Properties predicted by machine learning for real and hypothetical materials (not calculations):

| formula | theory | remark | dens. [g/cm3] |
|---|---|---|---|
| amorphous Ti46Sr34Sb20 oxide | ML-r2SCAN+rVV10 | a learned potential made the glass | 4.4 |